# Predictions of a model fitted to DFT for possibly hypothetical materials

* PdGe<sub>2</sub>O<sub>6</sub>(110) surface in P4<sub>2</sub>/mnm: ML-r2SCAN meta-GGA E<sub>vac</sub> − E<sub>VBM</sub> 7.57 eV
* Sc<sub>2</sub>Al<sub>13</sub>Cu<sub>7</sub>Pt<sub>4</sub> in P-3m1: ML-r2SCAN meta-GGA bulk modulus B 136 GPa
* Fe in Im-3m, lanthanum dissolved at low concentration: ML-r2SCAN meta-GGA solution energy relative to the elemental solute 3.83 eV
* PtSb gate electrode on a-ZrO<sub>2</sub>: ML-r2SCAN meta-GGA (remark: a learned potential made the glass) unrelaxed W<sub>sep</sub> 0.20 J/m^2
* PtAs<sub>2</sub> in Pa-3, Te<sub>As</sub>: ML-HSE06 hybrid DFT (remark: further charges may be stable) donor level (1+/0) above E<sub>v</sub> 0.58 eV
* AlAs in F-43m, Mo<sub>As</sub>: ML-r²SCAN with HSE06 band edges (remark: further charges may be stable) acceptor ionization energy (0/1−) 1.30 eV
* Al<sub>4</sub>C<sub>2</sub>SeS in I-4, N<sub>C</sub>, in the growth that favours it most: ML-r²SCAN with HSE06 band edges (remark: further charges may be stable) defect formation energy E^f for a mid-gap Fermi level -0.17 eV
* 96SiO<sub>2</sub>–4SrO glass (mol%): ML-r2SCAN meta-GGA (remark: a learned potential made the glass) predicted electronic band gap taking tail states into account 4.79 eV
* junction between CaZrO<sub>3</sub> and AgTaO<sub>3</sub> on a (001) SrHf<sub>0.25</sub>Ti<sub>0.75</sub>O<sub>3</sub> substrate: an ML model of a dielectric-dependent hybrid + spin-orbit coupling (remark: this method failed a lab check) hole barrier from CaZrO<sub>3</sub> into AgTaO<sub>3</sub> -1.03 eV
* Ba<sub>2</sub>PtIn in Amm2: ML-r2SCAN meta-GGA plasma frequency 3.03 eV
* CuBS<sub>2</sub>(101) covered by Cr(110): ML-r²SCAN+rVV10 with HSE06 band edges (remark: this method failed a lab check) n-type SBH 1.38 eV
* BaTeO3 in R3c: ML-HSE06 hybrid DFT predicted energy band gap 4.04 eV